Crystal	Space group	Case	Theory	Remark	Result
Cd₂AgBO₄	No. 121	-	ML-r²SCAN	-	clamped-ion dielectric permittivity ε(∞) 4.93
amorphous As30Ge22Y19Te29	-	-	ML-r²SCAN+rVV10	a learned potential made the glass	elastic modulus (E) 37.8 GPa
aluminum antimonide/InAsP (12.5% P) heterojunction on InAs(110)	-	-	ML-HSE06+SOC	this method failed a lab check	ΔEv (first layer relative to the second layer) 0.31 eV
InGaAs (93.75% In)/HgCdSe (68.75% Hg) heterojunction on GaSb(110)	-	-	ML-HSE06+SOC	this method failed a lab check	ΔEc (second layer relative to the first layer) -0.27 eV
Ir₃MoSeO₇	No. 156	Ir_Mo–Mo_Ir double antisite, charge: 0	ML-r²SCAN	-	energy cost of swapping two nearby atoms 0.82 eV
Mg(OH)Br	P-3m1	(0001) surface	ML-r²SCAN+rVV10	-	surface energy per unit area 0.10 J m⁻²
Li₃SbFe₂Si₃O₁₂	No. 63	-	ML-HSE06, on the structure from r²SCAN+U	-	clamped-ion dielectric permittivity ε(∞) 3.03
melt-quenched amorphous P₂₅.₆K₆.₈O₆₇.₅	-	-	ML-r²SCAN+rVV10	a learned potential made the glass	density 2.56 g cm⁻³
melt-quenched amorphous GeAsSe (atomic ratio Ge:As:Se = 53:20:27)	-	-	ML-r²SCAN+rVV10	a learned potential made the glass	elastic modulus (E) 44.6 GPa
melt-quenched amorphous SiTeSe (atomic ratio Si:Te:Se = 10:13:77)	-	-	ML-r²SCAN+D3	a learned potential made the glass	ΔEf -0.06 eV per atom
BaAlO₄B	No. 14	-	ML-r²SCAN+U	-	hole effective mass mp* 9.5 mₑ
HfY₃O₆	No. 148	-	ML-HSE06	-	clamped-ion dielectric permittivity ε(∞) 5.30